Compound  Space group  Case  Method  Remark  Result
tetragonal Sn2BAs3Au12  I4mm, no. 107  -  ML-r2SCAN  -  cohesive energy 3.44 eV atom⁻¹
orthorhombic Y4Si2N  Pmm2, no. 25  -  ML-r2SCAN  -  net magnetic moment μ 0.102 μ_B/atom
Si0.71875Ge0.28125/Si0.8125Ge0.1875 on Ge(110)  -  -  ML-HSE06+SOC  -  predicted band gap Eg of Si0.71875Ge0.28125 0.84 eV
Sr5Si2N6  C2/m  Si on N's site  ML-r2SCAN with HSE06 band edges  further charges may be stable  charge-state transition level (-1/0) under the CBM 1.30 eV